| Formula | Symmetry | Theory | Result |
|---|---|---|---|
| UKS3 | No. 140 | ML-r2SCAN meta-GGA | CBM effective mass 5.2 m₀ |
| AlZnMgSbN4 | No. 7 | ML-DD-r²SCANH with spin-orbit coupling | estimated E_gap 3.56 eV |